Surrogate-model predictions

| Crystal | Symmetry | System | Theory | Remark | Result |
|---|---|---|---|---|---|
| monoclinic HfO2 | P21/c | complex of N on the O site and a Na atom at an interstitial site | estimated HSE06 | shallow levels aren't counted | transition level above valence band (+5/+3) 1.22 eV |
| zinc-blende InP | - | extra, interstitial Fe atom beside B at an In site | ML-predicted HSE06 | shallow levels aren't counted | thermodynamic +2/+1 level above the valence band 0.36 eV |
| crystalline InGaZnO4, with Ga and Zn ordered in rows | - | nearest-neighbour pair of the Be_Ga substitutional defect and the Al_In substitutional defect | surrogate HSE06 | - | complex binding energy for total charge +1 0.15 eV |
| HfZrO4 | Pc | single Ti atom replacing Zr and the Al_Zr substitutional defect on neighbouring sites, an ordered alloy | ML-HSE06 | - | pair binding energy at total charge +1 0.39 eV |
| wurtzite ZnO | - | O_Zn-V_O complex | estimated HSE06 | shallow levels aren't counted | depth of the 0/-1 level below the CBM 0.16 eV |
| hafnon, HfSiO4 | - | complex of substitutional Ta on the Si sublattice and a Zr_Si substitution | ML-estimated HSE06 | - | neutral binding energy 0.27 eV |
| α-quartz SiO2 | - | 1NN complex of a single F interstitial with Na at an interstitial site | ML-estimated HSE06 | - | binding energy (Fermi level at the valence band's top) -0.63 eV |
| periclase (MgO) | - | F_i-H_i complex | ML-estimated HSE06 | shallow levels aren't counted | thermodynamic +1/0 level above the valence band 0.47 eV |
| cubic BN | - | single Mg atom replacing B with Ti substituting for B as its nearest neighbour | estimated HSE06 | - | binding energy (positive if they attract) (Mg_B(-1) + Ti_B(-1) → Mg_B–Ti_B(-2)) -0.28 eV |
| zinc-blende GaAs | F-43m | one Sc atom in place of a host Ga atom directly beside one Cl atom in an interstitial position | surrogate HSE06 | shallow levels aren't counted | ε(+1/-1) measured down from the conduction band edge 0.64 eV |
| bulk 2H-MoS2 | - | La in place of one Mo atom paired with Sc in place of one Mo atom | ML-estimated HSE06 | - | binding energy of the neutral pair 1.06 eV |
| monoclinic ZrO2 | - | nearest-neighbour configuration of Si on the O sublattice and a single In atom replacing Zr | surrogate HSE06 | - | binding energy (positive if they attract) (In_Zr(-1) + Si_O(+4) → In_Zr–Si_O(+3)) 1.7 eV |
| Al2O3 | R-3c | Fe interstitial [0], corundum | ML-r2SCAN | - | migration barrier 2.18 eV |
| Si | Fd-3m | vacancy-mediated Ta_Si (V_Si partner), q = +1, diamond-cubic | ML-predicted r2SCAN | - | kinetic barrier to long-range diffusion 2.14 eV |
| Sc2O3 | - | Cu on interstitial sites [+1], bixbyite | ML-predicted r2SCAN | - | rate-limiting migration barrier 0.72 eV |
| 4H-SiC | - | P on Si's site next to interstitial Cu | estimated HSE06 | - | equilibrium binding energy at the valence band's top -0.42 eV |